Surrogate-model predictions

## I4/mmm TiGa3(001) on R-3c LaAlO3(01-12)
ML-predicted r²SCAN+rVV10 results
remark: this method failed a lab check: work of separation
W_sep: 1.74 J/m^2

## Ca₂Si (100) covered by Nb (110)
ML-predicted r²SCAN+rVV10 results
remark: this method failed a lab check: work of separation
W_sep: 1.85 J/m^2

## RuO₂ (100) covered by ScPt (110)
ML-predicted r²SCAN+rVV10 results
W_sep: 3.34 J/m^2

## YbIn (110) covered by TaN (101̄1) [P6̄m2]
ML-predicted r²SCAN+rVV10 results
W_sep: 2.85 J/m^2

## orthorhombic BaTiO₃ (010) covered by ZrRu (111)
ML-predicted r²SCAN+rVV10 results
remark: this method failed a lab check: work of separation
W_sep: 2.12 J/m^2

## B₆O (011̄2) covered by Cu (100)
ML-predicted r²SCAN+rVV10 results
remark: this method failed a lab check: work of separation
W_sep: 2.92 J/m^2

## RhSi (110) covered by TiW (110) [bcc (110)]
ML-predicted r²SCAN+rVV10 results
W_sep: 4.47 J/m^2

## P63/mmc Ru(0001) on R-3c NaNO3(0001)
ML-predicted r²SCAN+rVV10 results
remark: this method failed a lab check: work of separation
W_sep: 0.82 J/m^2

## P4/mbm Nb3Si2(111) on Pnma TlF3(010)
ML-predicted r²SCAN+rVV10 results
remark: this method failed a lab check: work of separation
W_sep: 5.1 J/m^2

## P21/m Nb2Se3(10-1) on I4/mmm Pt2Si(101)
ML-predicted r²SCAN+rVV10 results
W_sep: 1.01 J/m^2

## R-3m Ti5Al2C3(0001) on P-6m2 TaN(10-11)
ML-predicted r²SCAN+rVV10 results
W_sep: 4.11 J/m^2

## Cu (111)/CrB-type VB (111) stack
ML-predicted r²SCAN+rVV10 results
remark: this method has passed no lab check, and failed one on pairs that react
W_sep: 3.66 J/m^2

## ZnSnF₆ (011̄2) covered by AgCoO₂ (0001)
ML-predicted r²SCAN+rVV10 results
W_sep: 0.59 J/m^2

## InTaO₄ (111̄) covered by AuSn (101̄1)
ML-predicted r²SCAN+rVV10 results
remark: this method failed a lab check: work of separation
W_sep: 0.77 J/m^2

## Ru (101̄1) covered by Cr₃C₂ (001)
ML-predicted r²SCAN+rVV10 results
W_sep: 5.48 J/m^2

## CsCuO (010) covered by Pd₅B₂ (201)
ML-predicted r²SCAN+rVV10 results
remark: this method failed a lab check: work of separation
W_sep: 0.83 J/m^2

## Pm-3m HoHg(111) on P4/mmm CoPt(101)
ML-predicted r²SCAN+rVV10 results
W_sep: 3.4 J/m^2

## Fm-3m Cu(100) on P42/nmc HfO2(101)
ML-predicted r²SCAN+rVV10 results
remark: this method failed a lab check: work of separation
W_sep: 1.17 J/m^2

## Fddd TiSi2(001) on F-43m CuI(111)A
ML-predicted r²SCAN+rVV10 results
remark: this method failed a lab check: work of separation
W_sep: 1.11 J/m^2

## Lu₂O₃ (100) covered by Ta₃Al₂C (100)
ML-predicted r²SCAN+rVV10 results
remark: this method failed a lab check: work of separation
W_sep: 2.24 J/m^2

## P63/mmc Ti3Al(0001) on P63/mmc Sr(0001)
ML-predicted r²SCAN+rVV10 results
W_sep: 1.94 J/m^2

## ThRh₃ (111) covered by LuIr₂ (111)
ML-predicted r²SCAN+rVV10 results
W_sep: 3.8 J/m^2

## RbH (110) covered by YSb (100)
ML-predicted r²SCAN+rVV10 results
remark: this method failed a lab check: work of separation
W_sep: 0.58 J/m^2

## F-43m TiNiSn(100) on P4/nmm BaHCl(101)
ML-predicted r²SCAN+rVV10 results
W_sep: 1.33 J/m^2

## Im-3m Na(111) on Fm-3m Ag(100)
ML-predicted r²SCAN+rVV10 results
W_sep: 1.12 J/m^2

## BaAu₂P₄ (001) covered by TiIr₃ (110)
ML-predicted r²SCAN+rVV10 results
remark: this method failed a lab check: work of separation
W_sep: 3.53 J/m^2

## Na (110)/berlinite-type GaPO₄ (011̄2) stack
ML-predicted r²SCAN+rVV10 results
remark: this method failed a lab check: a work of adhesion's change between two substrates
W_sep: 1.6 J/m^2

## cubic La (100) covered by PrMg (100)
ML-predicted r²SCAN+rVV10 results
W_sep: 1.56 J/m^2

## AuBr (001) covered by TaB (111)
ML-predicted r²SCAN+rVV10 results
remark: this method failed a lab check: work of separation
W_sep: 0.84 J/m^2

## P42/nmc HfO2(101) on P-3m1 SrZn2As2(0001)
ML-predicted r²SCAN+rVV10 results
W_sep: 0.84 J/m^2

## Ag (100) covered by ScSi (111)
ML-predicted r²SCAN+rVV10 results
W_sep: 1.86 J/m^2

## SmRh (110) covered by tetragonal YSi₂ (001)
ML-predicted r²SCAN+rVV10 results
W_sep: 2.89 J/m^2